Wherever a method is named below, the value is a machine-learned estimate of what it would give, not a calculation or measurement. Some random noise has been added.

As for an interface holding N at a dose of 6.0e14 cm^-2 between RuAl(110) and ScB2(10-11) (remark: not checked against measurements), the relaxed work of adhesion with surrogate r2SCAN comes out at 2.7 J/m2.
Surrogate HSE06 E_bind (neutral pair from neutral constituents, positive if bound) for the Sr-F pair (Sr_{Al}–F_{O}) in alpha-Al2O3 (R-3c): 6.6 eV.
System: Tl(0001)/PtSi(011) with Cl at an areal density of 3.4 nm^-2 between film and substrate (remark: not checked against measurements); functional: surrogate r2SCAN; relaxed film-substrate work of separation: 0.74 J/m2.
Note on the Pt_Ge–Si_Ge center in diamond-cubic Ge: binding energy Eb (positive means attraction) for neutral defects with surrogate HSE06 is 0.0 eV.
With surrogate HSE06, the binding energy (positive if they attract) (between neutral defects) for substitutional Y neighboring substitutional vanadium in diamond-cubic Ge (#227) is 2.2 eV.
